Values estimated by a neural network.

a-ZrO2 with a crystalline V3Ru overlayer; ML-DFT-r2SCAN (remark: a learned potential made the glass; this method failed a lab check); effective workfunction Φ_eff 3.87 eV
NaCuS2 (Cmcm, No. 63), (041) slab; ML-r2SCAN+rVV10; surface energy γ 0.34 J/m²